Surrogate-model predictions

compound  functional  remark  work of separation [J/m²]
β-YSF (0001)/trigonal SrZn2P2 (0001) interface  ML-estimated r2SCAN+rVV10  -  0.82
Y(0001) on Ti-ended Ti2SC(0001) (211 MAX structure)  ML-estimated r2SCAN+rVV10  this method has passed no lab check, and failed one on pairs that react  2.91
fcc Pt (111)/trigonal Ag2BaS2 (0001) interface  ML-estimated r2SCAN+rVV10  this method failed a lab check: work of separation  1.59
CsCl-type YbIn (110)/cubic Rb3AuO (110) interface  ML-estimated r2SCAN+rVV10  this method failed a lab check: work of separation  0.93
hexagonal Zr5Al3C (0001)/rhombohedral PdCoO2 (0001) interface  ML-estimated r2SCAN+rVV10  -  5.4
rhombohedral Cs2O (0001)/rock-salt LiI (111) interface  ML-estimated r2SCAN+rVV10  -  0.3
hexagonal K3As (10-11)/orthorhombic BaSiO3 (001) interface  ML-estimated r2SCAN+rVV10  -  0.46
hexagonal Ti (0001)/tetragonal AgAlSe2 (103) interface  ML-estimated r2SCAN+rVV10  this method failed a lab check: work of separation  2.82
Ir (001) deposited on Nb2O5 (111) (B-type pentoxide structure)  ML-estimated r2SCAN+rVV10  this method failed a lab check: a work of adhesion's change between two substrates  1.47
W(110) on Ti-ended Ti2SC(0001) (211 MAX structure)  ML-estimated r2SCAN+rVV10  this method has passed no lab check, and failed one on pairs that react  4.99
monoclinic Co2Al9 (001)/tetragonal TiAl3 (001) interface  ML-estimated r2SCAN+rVV10  -  4.08
Pmmn Cu3Ge(100) on P-62m TaN(10-10)  ML-estimated r2SCAN+rVV10  -  2.91
Ag(001) on LaGaO3(010) (orthorhombic perovskite structure)  ML-estimated r2SCAN+rVV10  this method failed a lab check: a work of adhesion's change between two substrates  1.49
tetragonal Zr5Te4 (100)/rhombohedral KLaO2 (10-14) interface  ML-estimated r2SCAN+rVV10  this method failed a lab check: work of separation  0.28
orthorhombic Ta3S2 (010)/B2 YAg (100) interface  ML-estimated r2SCAN+rVV10  -  2.36
orthorhombic Au2O3 (100)/trigonal MgBr2 (0001) interface  ML-estimated r2SCAN+rVV10  -  0.31
hexagonal Zr3Al3C5 (0001)/CsCl-type SmRh (100) interface  ML-estimated r2SCAN+rVV10  -  3.73
orthorhombic Ru5Si3 (110)/tetragonal Ga2Te5 (101) interface  ML-estimated r2SCAN+rVV10  this method failed a lab check: work of separation  2.2
I4/mmm TiAl3(001) on Pm-3m PbTiO3(110)  ML-estimated r2SCAN+rVV10  this method failed a lab check: work of separation  2.22
rock-salt HoS (100)/orthorhombic Sb2S3 (100) interface  ML-estimated r2SCAN+rVV10  this method failed a lab check: work of separation  1
NaTl-type LiGa (110)/C15 ZrW2 (110) interface  ML-estimated r2SCAN+rVV10  -  3.12
fcc Rh (110)/orthorhombic HfSi2 (021) interface  ML-estimated r2SCAN+rVV10  -  4.91
I4/mcm TiSb2(101) on I-4 Ni3P(100)  ML-estimated r2SCAN+rVV10  -  2.46
Pm-3m Ti3AlN(110) on Pm-3m YZn(110)  ML-estimated r2SCAN+rVV10  -  3.02
Pm-3m HoMg(100) on Pnma PdSi(101)  ML-estimated r2SCAN+rVV10  -  3.05
I4/mmm Ba2SnO4(001) on Pn-3m SiC2N4(100)  ML-estimated r2SCAN+rVV10  -  0.62
trigonal Sm2O2S (01-11)/tetragonal CsAgO (110) interface  ML-estimated r2SCAN+rVV10  -  0.61
hexagonal CuS (0001)/tetragonal Ta5Ge3 (110) interface  ML-estimated r2SCAN+rVV10  -  3.41
cubic SrCl2 (111)/wurtzite-derived Zn2PN3 (100) interface  ML-estimated r2SCAN+rVV10  -  0.32
Ni(001) on PbO(001) (litharge structure)  ML-estimated r2SCAN+rVV10  this method failed a lab check: a work of adhesion's change between two substrates  1.21
cubic InSb (110)/cubic GaN (100) interface  ML-estimated r2SCAN+rVV10  -  2.09
P63/mmc WB2(0001) on Cmcm YGe3(010)  ML-estimated r2SCAN+rVV10  -  4.24